Output of a DFT surrogate for known or invented materials (not first-principles results):

According to ML-r2SCAN+rVV10 with HSE06 band edges, a film of MgF2(110) (P42/mnm) on GaAs(110) (F-43m) has a valence band offset ΔE_v (positive if lower in GaAs) of -6.5 eV.
According to an ML model of the study of adsorption in HSE06 (starting from r2SCAN's structures), the (01-11) surface of Ca10Eu20Si14Ge7 (P-3m1) has a HSE06 adsorption energy of H of -0.8 eV.
According to ML-r2SCAN+rVV10, amorphous SiBaOxNy (Si:Ba = 91:9, O:N = 50:50) (remark: a learned potential made the glass) has a modulus of elasticity of 131 GPa.
According to ML-HSE06, the (011) surface of triclinic Tl2SiS4 (P-1, No. 2) (from the bulk band edges) has a VBM depth below vacuum of 5.7 eV.
According to ML-r²SCAN, the (112) surface of tetragonal La2ZnO4 (P4/ncc, No. 130) has a surface energy per unit area of 0.9 J m-2.
According to ML-r²SCAN, the crystalline TiAlN2/amorphous ZrO2 interface, with 4.5 O/nm² at the interface (remark: a learned potential made the glass; this method failed a lab check) has an effective work function (EWF) of 4.6 eV.
At the ML-r2SCAN+rVV10 level, amorphous Bi0.78Ti0.17Ba0.05O1.56 (remark: a learned potential made the glass) shows a density (d) of 7.7 g cm⁻³.
According to ML-r²SCAN, monoclinic Sr3Cd2P4 (C2/m, No. 12) has an incompressibility of 53 GPa.
At the ML-HSE06 + SOC level, the Ge0.65625Si0.34375/Sn0.0625Ge0.9375 heterojunction grown on Si(001) (remark: this method failed a lab check) shows a valence band offset ΔE_v (positive if lower in Ge0.9375Sn0.0625) of -0.5 eV.
At the ML-r2SCANh level, orthorhombic PbBi16Mg7Sn48 (Fmmm, No. 69) shows a formation enthalpy of 0.0 eV per atom.
At the ML-r2SCAN+rVV10 level, orthorhombic Na2Zn2Al7P9 (Imm2, No. 44) (temp. 300 K) shows a k_L (no isotope scattering) of 4 W m⁻¹ K⁻¹.
According to ML-r2SCAN+D3, amorphous Ga0.1Ge0.1As0.25Se0.37S0.18 (remark: a learned potential made the glass) has an energy of formation (E_form) of -0.2 eV per atom.
At the ML-HSE06 + SOC level, In0.9375Ga0.0625As/In0.75Al0.25As on InAs(001) (remark: this method failed a lab check) shows a valence band offset ΔE_v (positive if lower in In0.75Al0.25As) of 0.1 eV.
According to ML-RPBE, the (110) surface of Al2SnSe (I-42d) has a RPBE adsorption energy of H2O of -0.7 eV.
At the ML model of the study of a defect (r2SCAN, against HSE06's band edges) level, a N interstitial (N_i) in triclinic Ca2Te3O8 (P-1, No. 2) (remark: further charges may be stable) shows a defect formation energy (DFE) with E_F at the center of the band gap, under defect-favoring growth conditions of 4.1 eV.
At the ML-r²SCAN level, the Mg3Re/amorphous HfO2 interface (remark: a learned potential made the glass) shows a work of separation W_sep without relaxation of 2.0 J m-2.